Formula; Symmetry; Case; Method; r²SCAN adsorption energy of CO [eV]
LaScMg2; Cmcm; (112) surface; ML-r2SCAN; -2.76